Rough figures, taken from calculations and perturbed at random.

We consider Ga substituting for Ge or Si at the Ge/Si(111) heterointerface (2D concentration of 1.95×10¹⁴ atoms per cm²), for which the approximate HSE06 interface segregation energy E_seg with respect to bulk Si is -0.59 eV.
When Tl substituting for Ge or Si at the Si0.75Ge0.25/Si(110) heterointerface (2D concentration of 1.19×10¹⁴ atoms per cm²) (remark: the alloy is an ordered stand-in) is treated with approximate HSE06, the ΔE_seg (Si0.75Ge0.25 bulk → interface) is 0.09 eV.
Within approximate HSE06, the trap level E_t − E_v (+/0) for the point defect C(Si) in β-Si3N4 comes to 0.5 eV.
The short answer is that the approximate HSE06 binding energy E_b (neutral defects, energy released on pairing) for the Cl(Te)–P(Te) pair in cubic ZnTe is 2.76 eV.
System: the In(Si)–N(Si) pair in c-Si; functional: approximate HSE06; binding energy E_b (neutral defects, energy released on pairing): 1.80 eV.
The approximate HSE06 number for the energy at the top of the highest solute-atom jump of diffusion of yttrium-site lanthanum via yttrium vacancies in bixbyite Y2O3 (q=-3) is about 2.3 eV.
